Task: estimate the ML-DFT-r2SCAN result for RbCa2EuF8 (I4/mmm).
Answer: distance to the next valence band of its spin 0.00 eV

Task: estimate the ML-DFT-r2SCAN result for pyrochlore Tm₂Ru₂O₇.
Answer: vibrational free energy (50 K) 65 meV/atom

Q: What does ML-DFT-r2SCAN give for Ac₇In₂Br₇O₁₀ (C2, #5)?
A: The predicted least direct gap with spin-orbit coupling is 3.3 eV.

Q: What does ML-DFT-r2SCAN give for Nb4As3Te2 (R3m)?
A: The plasmonic quality −ε1/ε2 at 633 nm is 0.0.

Task: estimate the ML-r2SCAN+rVV10 shifted to the HSE06 gap result for Ba₂Te₂S₅ (P1̄, #2).
Answer: refractive index at 589 nm 2.7

Task: estimate the ML-r2SCAN with HSE06 band edges result for an O self-interstitial (Oᵢ) in scandium vanadium oxide ScVO₄ (Cmcm, #63) (remark: further charges may be stable).
Answer: transition level below conduction band (0/-1) 1.8 eV

Q: What does ML-r2SCAN+rVV10 give for amorphous Hf–La–Si–O–N (22.6 at.% Hf, 11.7 at.% La, 4.7 at.% Si, 39.1 at.% O and 22 at.% N) (remark: a learned potential made the glass)?
A: The mean bond length is 2.23 Å.

Task: estimate the ML-DFT-r2SCAN result for the zinc palladium sulfide ZnPd₃S₄ (P4₂/m, #84).
Answer: electron mass (in the ab plane) 0.5 m_e

Task: estimate the ML-r2SCAN+rVV10 result for Rh(001) on HfN(110) (rock salt structure).
Answer: spacing 2.0 Å

Q: What does ML-DFT-r2SCAN give for Sn₃Au₂Zn intermetallic (Cmmm, #65)?
A: The least unscreened plasma energy over polarisations is 6.5 eV.

Task: estimate the ML-DFT-r2SCAN result for ordered ZnGaBiSe₀.₅S₃.₅ (Imma, #74).
Answer: Debye temperature of the mean phonon frequency 346 K

Q: What does ML-r2SCAN+rVV10 give for La₆SeCl₈ (R3̄, #148)?
A: The density is 4.6 g/cm³.